Machine-learning estimates, not calculations

compound	symmetry	case	functional	result
SiO2	-	+3 state of vacancy-mediated P_O (V_O partner), α-quartz	surrogate r2SCAN	activation energy for migration 3.59 eV
ZrSiO4	-	interstitial Sb atoms, q = +5, zircon-type	surrogate HSE06	migration enthalpy 1.96 eV
SiC	P63mc	Ba migration by the vacancy mechanism, 4H, on C's site, paired with a vacancy of C, charge +2	ML-predicted HSE06	migration energy 5.7 eV
HfO2	-	Cd_Hf bound to a nearest-neighbour Hf vacancy with charge -6, monoclinic	ML-predicted r2SCAN	hopping barrier for long-range diffusion 2.49 eV